Surrogate-model predictions

According to surrogate r²SCAN+rVV10, CaTe (100) (Fm-3m) deposited on CaAl4O7 (100) (C2/c) has a work of separation of 0.72 J/m².
According to surrogate r²SCAN+rVV10, P6/mmm TaB2(10-11) on P63/mmc ZrNi3(10-10) has a work of separation of 4.24 J/m².
According to surrogate r²SCAN+rVV10, InSe (0001) (P63/mmc) deposited on Te (10-10) (P3121) has a work of separation of 0.24 J/m².
According to surrogate r²SCAN+rVV10, BaAg5 (11-21) (P6/mmm) deposited on Pt2Ge3 (100) (Pnma) has a work of separation of 1.98 J/m².